Task: estimate the ML-r2SCAN+rVV10 result for MgCl2F8 (P4/mcc, tetragonal).
Answer: Young's modulus 43.7 GPa

Q: What does ML-r2SCAN+rVV10 with HSE06 band edges give for cubic RbBr (100) on top of perovskite CaSnO3 (010)?
A: The conduction offset (film less substrate) is 1.04 eV.